Estimated by a model fitted to DFT

{"formula": "Mo(110) on a TeO3(0001) substrate", "xc": "ML-r2SCAN+rVV10", "remark": "this method failed a lab check: work of separation", "ideal work of separation [J m-2]": 5.9}
{"formula": "Ta(110) on TiO2(001) (anatase structure)", "xc": "ML-r2SCAN+rVV10", "remark": "this method failed a lab check: a work of adhesion's change between two substrates", "ideal work of separation [J m-2]": 2.7}
{"formula": "YGe3(010) on a Gd2BiO2(103) substrate", "xc": "ML-r2SCAN+rVV10", "ideal work of separation [J m-2]": 1.7}
{"formula": "Ho(0001) on a VN(100) substrate", "xc": "ML-r2SCAN+rVV10", "ideal work of separation [J m-2]": 2.9}
{"formula": "cubic CsPbBr3(100) on an InAs(100) substrate", "xc": "ML-r2SCAN+rVV10", "ideal work of separation [J m-2]": 0.7}
{"formula": "Ir2Si(001) on an InGaN2(100) [wurtzite (11-20)] substrate", "xc": "ML-r2SCAN+rVV10", "remark": "this method failed a lab check: work of separation", "ideal work of separation [J m-2]": 2.5}
{"formula": "ZrPtGe(101) on a CoB(001) substrate", "xc": "ML-r2SCAN+rVV10", "ideal work of separation [J m-2]": 3.6}
{"formula": "SiO2(001) (I-42d) on an Ag2O3(010) substrate", "xc": "ML-r2SCAN+rVV10", "ideal work of separation [J m-2]": 2}